Rough figures, taken from calculations and perturbed at random.

With approximate DFT (r2SCAN), the trap level E<sub>t</sub> − E<sub>v</sub> (2+/3+) for the N<sub>O</sub>-P<sub>Si</sub> complex in zircon-type ZrSiO<sub>4</sub> (remark: the host may rearrange around N_O–P_Si(+3)) is about -0.4 eV.
Using approximate HSE06 + SOC, we find that the change in electron Schottky barrier height for Ga_Si at the a-Zr<sub>0.50</sub>Si<sub>0.50</sub>/Si contact (plane 3, site 1, 4 Si neighbours, sample 3) is about 0.5 eV.
Approximate r2SCAN+rVV10 with HSE06 band edges | a PtSTe/PtS<sub>2</sub> heterobilayer (remark: this method failed a lab check: barrier for holes) | valence-band edge of PtS<sub>2</sub> above that of PtSTe | about -1.13 eV
The approximate DFT (r2SCAN) prediction for the lowest obtained energy ΔE<sub>min</sub> at 4.81 Å defect spacing and charge 0, measured from the closest-pair configuration of the C<sub>O</sub>-V<sub>O</sub> complex in m-hafnium dioxide is about 1.4 eV.
For C2/m Pt3Si(110) on Cmc21 Si2N2O(110) (remark: this method failed a lab check: a barrier's change between two metals on one substrate), the E<sub>c</sub> − E<sub>F</sub> at the interface at the approximate r2SCAN+rVV10 with HSE06 band edges level of theory is about 4.39 eV.
Method: approximate DFT (r2SCAN); property: trap level E<sub>t</sub> − E<sub>v</sub> (2−/0); structure: the B<sub>Si</sub>-P<sub>Si</sub> complex in sinoite (disilicon dinitride oxide); value: about 4.41 eV.
Using approximate PBE0, we find that the association energy (positive = bound) for (Sr<sub>Hf</sub>-Y<sub>Hf</sub>)[3−] formed from Sr<sub>Hf</sub>[2−] + Y<sub>Hf</sub>[1−] for the Sr<sub>Hf</sub>-Y<sub>Hf</sub> complex in m-hafnium dioxide is -0.08 eV.
